However they are worded, all statements below give machine-learned estimates of the named method's results, not calculations or measurements. Some random noise has been added.

[ML-r2SCAN] The segregation energy (minimum dopant energy over interface sites minus its energy within the semiconductor) for substitutional Sb at the interface of Ge(001) with an overlayer of NbPtSi (remark: an idealized interface) is about -1.03 eV.
If ML-r2SCAN is used for Zn on a host lattice site at an interface site in the NiGa (CsCl type)/Ge(001) stack (remark: an idealized interface), the resulting minimum segregation energy (interface minus semiconductor interior, at the most favourable site) is about -0.4 eV.
The short answer is that the ML-r2SCAN segregation energy for a substitutional Sn atom where TaAl3 (relaxed from COD 4312726) meets Si(001) (remark: an idealized interface) is -0.01 eV.
For reference, the ML-r2SCAN bulk-to-interface transfer energy (dopant energy at the best interface site minus that in the semiconductor) for one Ta atom in an interstitial position located at the Si(001)/TiAl boundary (remark: an idealized interface) is about -2.7 eV.
In this work, the minimum segregation energy (interface minus semiconductor interior, at the most favourable site) for the Bi-on-Si substitution at an interface site in the ZrGe2/SiGe(110) stack (remark: an idealized interface) at the ML-r2SCAN level is -1.3 eV.
The ML-r2SCAN prediction for the bulk-to-interface segregation energy of the Mn_i defect at the interface of Si(111) with an overlayer of TiGe2 (remark: an idealized interface) is -1.6 eV.
With the ML-r2SCAN functional, the segregation energy (energy change on moving the dopant from inside the semiconductor to its most stable interface site) for an interstitial O atom sitting between the Ti (hcp) film and the SiGe(001) surface (remark: an idealized interface) works out to -2.01 eV.
